Estimates for ideal, clean interfaces

| compound | method | remark | interfacial work of separation [J/m^2] |
|---|---|---|---|
| Fm-3m CoSi2(111) on I41/a CaZnF4(112) | ML-r²SCAN+rVV10 | this method failed a lab check: work of separation | 1.06 |
| rutile RuO$_2$(110)/hexagonal SrP(10$\bar{1}$0) junction | ML-r²SCAN+rVV10 | this method failed a lab check: work of separation | 2.5 |
| Pt(111) bonded to NiGe(111) | ML-r²SCAN+rVV10 | this method has passed no lab check, and failed one on pairs that react | 3.87 |
| bcc Mo(110)/fcc Al(111) junction | ML-r²SCAN+rVV10 | - | 4.29 |
| hexagonal VP(10$\bar{1}$0)/tetragonal Nb$_5$Se$_4$(110) junction | ML-r²SCAN+rVV10 | - | 1.12 |
| cubic Nb$_3$Sn(111)/cubic Cs$_2$TeCl$_6$(111) junction | ML-r²SCAN+rVV10 | this method failed a lab check: work of separation | 1.43 |
| delafossite PtCoO$_2$(0001)/cubic Ge(110) junction | ML-r²SCAN+rVV10 | this method failed a lab check: work of separation | 4.66 |
| Fm-3m Ir(100) on I-4 ZnIn2Te4(100) | ML-r²SCAN+rVV10 | this method failed a lab check: work of separation | 2.6 |
| rutile IrO$_2$(101)/cubic HfN(100) junction | ML-r²SCAN+rVV10 | - | 4.48 |
| Cmcm CrB(010) on P63mc BeO(10-10) | ML-r²SCAN+rVV10 | this method failed a lab check: work of separation | 1.31 |
| Fd-3m C(111) on Fm-3m Mg2Si(110) | ML-r²SCAN+rVV10 | - | 3.6 |
| cubic Co$_2$MnSi(110)/tetragonal AgIn$_5$Se$_8$(001) junction | ML-r²SCAN+rVV10 | this method failed a lab check: work of separation | 1.39 |
| trigonal Ti$_3$O(0001)/tetragonal Sn(101) junction | ML-r²SCAN+rVV10 | - | 3.02 |
| tetragonal Nb$_5$Te$_4$(110)/bcc K(100) junction | ML-r²SCAN+rVV10 | - | 0.54 |
| hexagonal ScTe(10$\bar{1}$0)/hexagonal Ru(0001) junction | ML-r²SCAN+rVV10 | - | 1.75 |
| hexagonal Cr$_2$AlC(0001)/cubic MgAg(100) junction | ML-r²SCAN+rVV10 | - | 2.87 |
| cubic LaSb(100)/orthorhombic HfSi(210) junction | ML-r²SCAN+rVV10 | - | 1.41 |
| L12 NbIr$_3$(100)/fcc Pd(111) junction | ML-r²SCAN+rVV10 | - | 5.35 |
| trigonal IrGe$_4$(10$\bar{1}$1)/orthorhombic BaPd(010) junction | ML-r²SCAN+rVV10 | - | 1.77 |
| C49 ZrSi$_2$(001)/cubic TmAu(110) junction | ML-r²SCAN+rVV10 | - | 2.59 |
| rhombohedral Ti$_2$O$_3$(0001)/fcc Ni(110) junction | ML-r²SCAN+rVV10 | - | 2.5 |
| rock-salt KH(100)/cubic ZnS(100) junction | ML-r²SCAN+rVV10 | - | 0.88 |
| C15 YPt$_2$(100)/rhombohedral MoB$_2$(10$\bar{1}$4) junction | ML-r²SCAN+rVV10 | - | 2.96 |
| MAX-phase V$_2$GaC(10$\bar{1}$0)/Td-TaIrTe$_4$(001) junction | ML-r²SCAN+rVV10 | - | 0.75 |
| tetragonal CoPt(101)/rhombohedral La$_2$GeI$_2$(0001) junction | ML-r²SCAN+rVV10 | this method failed a lab check: work of separation | 0.39 |
| hexagonal ZrNi$_3$(0001)/orthorhombic InS(010) junction | ML-r²SCAN+rVV10 | this method failed a lab check: work of separation | 2.49 |
| fcc Cu(100)/antiperovskite Ti$_3$AlN(110) junction | ML-r²SCAN+rVV10 | - | 3.7 |
| tetragonal Zr$_5$Te$_4$(110)/fcc Rh(110) junction | ML-r²SCAN+rVV10 | - | 2.79 |
| Pnma TiSi(001) on Pm-3m HfRu(110) | ML-r²SCAN+rVV10 | - | 3.48 |
| orthorhombic Hf$_3$AlN(010)/tetragonal TeO$_2$(101) junction | ML-r²SCAN+rVV10 | this method failed a lab check: work of separation | 5.06 |
| cubic ZrRu(100)/rock-salt ThSe(100) junction | ML-r²SCAN+rVV10 | - | 2.99 |
| tetragonal FePt(001)/hexagonal BeO(0001)B junction | ML-r²SCAN+rVV10 | this method failed a lab check: work of separation | 1.62 |